crystal  space group  case  theory  remark  result
Cu(111) on B-ended AlB2(10−14) (aluminium diboride structure)  -  -  ML-r2SCAN+rVV10  this method failed a lab check  W_sep 2.9 J/m²
GaCa2SbS5  Pnma  -  ML-r2SCAN+rVV10  -  bulk elastic modulus 43 GPa
ordered ZnSe0.875S0.125  F-43m  point defect As_Se, in the growth that favours it most  ML-r2SCAN with HSE06 band edges  further charges may be stable  formation energy with the Fermi level at midgap 0.5 eV
CuTaTi2(210)  P4/mmm  -  ML-r²SCAN  -  γ_surf 2.2 J/m²
amorphous S0.62Te0.22Ge0.16  -  -  ML-r2SCAN with HSE06's shift  a learned potential made the glass; this method failed a lab check  predicted Tauc bandgap E_g 1.4 eV
Cr3GaN  P-4m2  -  ML-r²SCAN  -  mean linear CTE at 300 K 11 ppm/K
SrMgTaBiCO8  P-1  -  ML-HSE  -  predicted E_g 4.8 eV
amorphous Se0.58Te0.22As0.2  -  -  ML-HSE  a learned potential made the glass  predicted bandgap without tail states 1.8 eV